Machine-learning estimates, not calculations

Calculations on V2AlC(0001) [P63/mmc] on Rb2S3(100) [Cmc21] with ML-estimated r2SCAN+rVV10 (remark: this method failed a lab check: work of separation) yield an interface separation energy of 2.59 J/m².
Calculations on WSi2(001) [I4/mmm] on Hf3Ge2(100) [P4/mbm] with ML-estimated r2SCAN+rVV10 yield an interface separation energy of 3.66 J/m².
With ML-estimated r2SCAN+rVV10, we obtain for Pm-3n V3Ge(111) on P42/nmc Nb4O5(201) an interface separation energy of 3.08 J/m².
With ML-estimated r2SCAN+rVV10, we obtain for P63/mmc Hf(10-11) on P-3m1 BaMg2P2(0001) (remark: this method failed a lab check: work of separation) an interface separation energy of 1.63 J/m².
With ML-estimated r2SCAN+rVV10, we obtain for NbP(001) [I41md] on HfC(100) [Fm-3m] an interface separation energy of 5.12 J/m².
With ML-estimated r2SCAN+rVV10, we obtain for Co2FeAl(100) [Fm-3m] on Zr5Te4(100) [I4/m] an interface separation energy of 2.42 J/m².
Calculations on P-3m1 Ta2C(0001) on Pm-3m HoHg(100) with ML-estimated r2SCAN+rVV10 yield an interface separation energy of 3.39 J/m².
With ML-estimated r2SCAN+rVV10, we obtain for Cmcm ZrTe5(010) on P6/mmm YbSi2(11-20) an interface separation energy of 0.56 J/m².
With ML-estimated r2SCAN+rVV10, we obtain for YbHg(100) [Pm-3m] on Au(100) [Fm-3m] an interface separation energy of 2.98 J/m².
Calculations on RuAl(110) on NiSi(011) (MnP structure) with ML-estimated r2SCAN+rVV10 (remark: this method has passed no lab check, and failed one on pairs that react) yield a work of interfacial separation per unit area of 3.61 J/m².
With ML-estimated r2SCAN+rVV10, we obtain for LaSn3(100) [Pm-3m] on YSF(0001) [P63/mmc] (remark: this method failed a lab check: work of separation) an interface separation energy of 0.92 J/m².
With ML-estimated r2SCAN+rVV10, we obtain for NbSi2(0001) [P6222] on K3P(0001) [P63/mmc] (remark: this method failed a lab check: work of separation) an interface separation energy of 0.6 J/m².
With ML-estimated r2SCAN+rVV10, we obtain for NbAs(103) [I41md] on Cu(100) [Fm-3m] an interface separation energy of 2.36 J/m².
With ML-estimated r2SCAN+rVV10, we obtain for AlB2(10-11) [P6/mmm] on MoB(001) [I41/amd] an interface separation energy of 2.97 J/m².
With ML-estimated r2SCAN+rVV10, we obtain for AuSn(10-11) [P63/mmc] on ScAuSn(100) [F-43m] (remark: this method failed a lab check: work of separation) an interface separation energy of 2.02 J/m².
Calculations on Co2Si(001) [Pnma] on ZrSi2(010) [Cmcm] with ML-estimated r2SCAN+rVV10 yield an interface separation energy of 4.56 J/m².
With ML-estimated r2SCAN+rVV10, we obtain for R-3m PdCoO2(0001) on Cmcm Pd3Te2(021) an interface separation energy of 3.14 J/m².
Calculations on P6/mmm SrAg5(0001) on P63/mmc Hf3Al3C5(0001) with ML-estimated r2SCAN+rVV10 yield an interface separation energy of 2.52 J/m².
With ML-estimated r2SCAN+rVV10, we obtain for Nb3Al2C(100) [P4132] on CoAl(110) [Pm-3m] an interface separation energy of 3.66 J/m².
Calculations on Hf3Te2(001) [I4/mmm] on Hf5Si3(10-10) [P63/mcm] with ML-estimated r2SCAN+rVV10 yield an interface separation energy of 1.9 J/m².
With ML-estimated r2SCAN+rVV10, we obtain for Pbam Y4C5(110) on P63mc Ru7B3(10-10) an interface separation energy of 3.38 J/m².
With ML-estimated r2SCAN+rVV10, we obtain for Pt(111) on C-ended Ti3AlC(111) (antiperovskite structure) (remark: this method has passed no lab check, and failed one on pairs that react) a work of interfacial separation per unit area of 5.23 J/m².
With ML-estimated r2SCAN+rVV10, we obtain for Na3AgO2(001) [Ibam] on CaWO4(001) [I41/a] an interface separation energy of 0.62 J/m².
Calculations on the N-ended TaN(10−12) (tungsten carbide structure)–Re(0001) interface with ML-estimated r2SCAN+rVV10 (remark: this method has passed no lab check, and failed one on pairs that react) yield a work of interfacial separation per unit area of 3.14 J/m².
Calculations on SnO2(100) [P42/mnm] on TlAgTe(100) [Pnma] with ML-estimated r2SCAN+rVV10 yield an interface separation energy of 0.65 J/m².
Calculations on Ni3S2(10-11) [R32] on NbPd3(001) [I4/mmm] with ML-estimated r2SCAN+rVV10 yield an interface separation energy of 3.24 J/m².
Calculations on ZrSi2(021) [Cmcm] on LaSeF(0001) [P63/mmc] with ML-estimated r2SCAN+rVV10 (remark: this method failed a lab check: work of separation) yield an interface separation energy of 0.79 J/m².
With ML-estimated r2SCAN+rVV10, we obtain for LaYO3(001) [Pnma] on Ba2BiSbO6(10-14) [R-3] an interface separation energy of 2.24 J/m².
Calculations on Pt2Si(112) [I4/mmm] on CuInS2(110) [I-42d] with ML-estimated r2SCAN+rVV10 (remark: this method failed a lab check: work of separation) yield an interface separation energy of 1.52 J/m².
Calculations on Li(100) [Im-3m] on RbYS2(0001) [R-3m] with ML-estimated r2SCAN+rVV10 (remark: this method failed a lab check: work of separation) yield an interface separation energy of 0.1 J/m².
With ML-estimated r2SCAN+rVV10, we obtain for Rh(111) [Fm-3m] on SrSe(100) [Fm-3m] (remark: this method failed a lab check: work of separation) an interface separation energy of 1.42 J/m².
With ML-estimated r2SCAN+rVV10, we obtain for PdAs2(100) [Pa-3] on ScAl3(100) [Pm-3m] an interface separation energy of 2.21 J/m².